## P42/nmc HfO2(101) on Pbam Bi2Al4O9(010)
ML-r²SCAN+rVV10 with HSE06 band edges results
hole barrier from HfO₂ into Bi₂Al₄O₉: -0.7 eV

## CuN₈O₁₂Pb₃Si₈Sr₅ in #2
ML-r²SCAN results
remark: without LO-TO splitting
highest phonon wavenumber at q = 0 (without LO–TO splitting): 1150 cm⁻¹

## amorphous tin silicon titanium boron oxide (Si/(Sn+Si+Ti+B) = 0.25, Ti/(Sn+Si+Ti+B) = 0.24, B/(Sn+Si+Ti+B) = 0.18)
ML-r²SCAN+rVV10 results
remark: a learned potential made the glass
formation energy per atom (E_form): -2.5 eV atom⁻¹

## (0001) BLa surface in #166
ML-GGA-PBEsol results
work function Φ: 3.3 eV

## amorphous SiHfON (26.9 at.% Si, 10.4 at.% Hf, 38.9 at.% O and 23.8 at.% N)
ML-r²SCAN+rVV10 results
remark: a learned potential made the glass
E: 132 GPa

## (131) O₈PtSm₄ surface in #65
ML-r²SCAN+U+rVV10 results
surface energy σ: 1.4 J/m2

## amorphous Si₀.₄₆₈C₀.₂₈₇N₀.₂₄₅:H (6 at.% H, mass density 2.540 g cm⁻³)
ML-r²SCAN+rVV10 results
remark: a learned potential made the glass
E: 211 GPa

## LiMgPS4 in I-4, S vacancy
ML-HSE results
remark: further charges may be stable
(+/0) defect level above the top of the valence band: 1.1 eV

## GeSc₅Se₂₃Y₉ in #12
ML-r²SCAN+rVV10 results
effective mass of a hole (m*_h): 1.1 m₀

## Cl₆HfMg in #163
ML-HSE results
estimated band-gap energy: 5.5 eV

## BiCu₂HgSb₃Te₇ in #121
ML-GGA-PBEsol results
G-modulus: 19 GPa

## Mg₁₃Mo₂ in #2
ML-r²SCAN results
ω_p: 3.2 eV